formula & space group & theory & universal anisotropy index \\
\hline
In2Co5Rh5 intermetallic & Cm & ML-DFT-r2SCAN & 0.99 \\
Cr2RhTi2 intermetallic & Immm & ML-DFT-r2SCAN & 0.43 \\
V3Mo3Al2 intermetallic & Fm-3m & ML-DFT-r2SCAN & 0.154 \\
OTi2F6 & P-31m & ML-r2SCAN+U & 2.9 \\
Sr4CrSb3F20 & Pbcm & ML-DFT-r2SCAN & 0.47 \\
copper zirconium telluride CuZrTe3 & P21/m & ML-r2SCAN+rVV10 & 1.69 \\
SrBi2O4 & I41 & ML-DFT-r2SCAN & 1.35 \\
nickel yttrium oxide NiY2O4 & C2/c & ML-r2SCAN+U & 0.97 \\
Ti2PTe2 & R-3m & ML-DFT-r2SCAN & 2.22 \\
niobium nickel germanide Nb2NiGe & P21/m & ML-DFT-r2SCAN & 1.13 \\
RbAu(SO4)2 & C2/m & ML-DFT-r2SCAN & 3.9 \\
Ca2PdGa3 intermetallic & P63/mmc & ML-DFT-r2SCAN & 0.097 \\
Ba6SrCa2Zn6Ga6 & P3m1 & ML-r2SCAN+rVV10 & 1.05 \\
CsF & Pm-3m & ML-DFT-r2SCAN & 0.273 \\
VPd4Al intermetallic & C2/m & ML-DFT-r2SCAN & 2.44 \\
barium hafnium phosphide Ba2Hf4P3 & Pnma & ML-DFT-r2SCAN & 0.52 \\
rubidium sodium uranium oxide Rb3Na3U2O8 & I4/mmm & ML-r2SCAN+U & 1.49 \\
MnMg3Fe8O16 & P-4m2 & ML-r2SCAN+U & 0.48 \\
W2Co3Ga intermetallic & P63/mmc & ML-DFT-r2SCAN & 0.188 \\
rubidium sodium chromium oxide Rb2NaCrO4 & P21 & ML-r2SCAN+U & 0.46 \\
neodymium copper antimonide NdCuSb2 & P4/nmm & ML-DFT-r2SCAN & 0.46 \\
Ti6Co5Rh intermetallic & Immm & ML-DFT-r2SCAN & 0.047 \\
titanium molybdenum nitride Ti7Mo2N9 & Cm & ML-DFT-r2SCAN & 0.109 \\
AmBiSCl6 & Pnma & ML-r2SCAN+rVV10 & 1.41 \\
scandium mercury carbide Sc2HgC & R-3m & ML-DFT-r2SCAN & 0.78 \\
CrNi3 intermetallic & I4/mmm & ML-DFT-r2SCAN & 1.04 \\
zinc manganese nickel oxide ZnMnNi2O5 & P-1 & ML-r2SCAN+U & 0.54 \\
LaMgAl4 intermetallic & Immm & ML-DFT-r2SCAN & 0.32 \\
Fe3In2Pt4 & C2/m & ML-DFT-r2SCAN & 1.65 \\
SrZn2Sb2 & P-3m1 & ML-r2SCAN+rVV10 & 1.89 \\
MgMnTiS4 & Imma & ML-DFT-r2SCAN & 1.67 \\
NiCuGa4 intermetallic & I4/mcm & ML-DFT-r2SCAN & 0.69 \\